| Compound | Symmetry | Functional | Absorption of a small sphere in water (400 to 700 nm) [μm²/μm³] |
|---|---|---|---|
| LaMg2In | P4/mmm | ML-DFT-r2SCAN | 21.7 |
| Zn2Sr8P | P4/mmm | ML-DFT-r2SCAN | 42.5 |
| Ba3Ag4P2 | C2/m | ML-r2SCAN+rVV10 | 16.2 |
| BiZr3Hf3Sb | P-4 | ML-r2SCAN+rVV10 | 14.4 |
| Mg2Ir5PtSi2 | P4/mbm | ML-DFT-r2SCAN | 16.3 |
| CuGaPt2 | C222 | ML-DFT-r2SCAN | 16.1 |
| Cr3Ta2Ti | P4/mmm | ML-DFT-r2SCAN | 9.3 |
| Al4Pt2Ti | R-3m | ML-DFT-r2SCAN | 18.8 |